Note: every value here is a machine-learned estimate of the named method's result; none was calculated or measured. Some random noise has been added.

For a single O interstitial added to the vacancy-centred B2V cluster in silicon, surrogate HSE06 gives the interstitial trapping energy (energy before capture minus energy after, neutral charge states throughout) as about 2.54 eV.
According to surrogate HSE06, the incremental binding energy (separate cluster and interstitial minus the combined complex, all neutral) for the complex formed when one Ag atom in an interstitial position joins the SnV complex in Si (Fd-3m) equals 3.4 eV.
Result for the YIn/Si(111) heterointerface hosting Ge at a site normally held by Si (remark: an idealized interface), surrogate r2SCAN level, interface segregation energy: about -0.4 eV.
With surrogate r2SCAN+rVV10, the relaxed separation work for RuAl(110) on W2C(111) (ζ-Fe2N structure) with O at an areal density of 6.8 nm^-2 trapped beneath the film (remark: this method has passed no lab check, and failed one on pairs that react) is about 2.4 J/m².
For the defect-defect binding energy of bulk 2H-WS2 containing Te on the S sublattice and an extra Hf atom between lattice sites as nearest neighbours (remark: all defects neutral), surrogate HSE06 yields 0.07 eV.
Surrogate HSE06 neutral-state binding energy for B substituting for Ge paired with one vanadium atom in place of a host Ge atom at nearest-neighbour distance in SiGe, ordered as zinc blende (the real alloy is random): about 1.18 eV.
For the separation energy per unit area (after relaxation, impurity kept on the side that minimizes the energy) for an interface holding 9.4e14 F atoms per square centimetre between W(110) and Hf-ended HfB2(0001) (aluminium diboride structure) (remark: not checked against measurements), the surrogate r2SCAN value is 0.2 J/m2.
In surrogate r2SCAN, the relaxed work of separation associated with RuO2(100) (rutile structure) covered first with 6.0 atoms/nm² of B and then with Cu(001) (remark: not checked against measurements) is about 1.1 J/m2.
Surrogate HSE06 predicts the neutral complex binding energy for a defect pair in germanium with the Y_Ge substitutional defect next to substitutional Al on the Ge site to be about 0.50 eV.
Property: binding energy (cost of moving the two defects far apart, all species neutral); system: Zn on the B sublattice paired with substitutional Au on the B site at nearest-neighbour distance in BN (P63/mmc); surrogate HSE06 value: 1.4 eV.
Property: relaxed adhesion energy (work per area to split the interface, minimized over which surface keeps the impurity); system: NaF(001) (rock salt structure) coated with Ir(001), with Al at 11.7 atoms per nm² at the boundary (remark: not checked against measurements); surrogate r2SCAN value: about 0.1 J/m².
The surrogate r2SCAN result for the interfacial work of separation of Au(001) on NiGe(011) (MnP structure) with 5.6 H atoms per square nanometre where the two meet (remark: not checked against measurements) is 1.3 J/m2.
The interfacial dopant segregation energy that surrogate r2SCAN assigns to the F_i defect at the junction of Sc5Si3 and SiGe(001) (remark: an idealized interface) is -1.51 eV.
If surrogate HSE06 is used for silicon with the Pt_i defect sitting right next to B occupying one Si site, the resulting binding energy (drop in energy from two distant neutral defects to one neutral pair) is 1.17 eV.
For Au(111) in contact with YVO4(100) (zircon structure) across an interface containing 12.3 atoms/nm² of P (remark: this method failed a lab check: a work of adhesion's change between two substrates), surrogate r2SCAN+rVV10 gives the relaxed separation work (lower of the values for leaving the impurity on the film or on the substrate) as 0.37 J/m².
Evaluating the segregation energy for the vanadium interstitial at the SiGe(001) face beneath a layer of LaSi2 (remark: an idealized interface) with surrogate r2SCAN gives -1.6 eV.
As for SiGe, ordered as zinc blende (the real alloy is random) with Cr occupying one Si site sitting right next to Ru on the Ge sublattice, the complex binding energy (sum of the two neutral formation energies minus that of the neutral pair) with surrogate HSE06 comes out at about 1.3 eV.
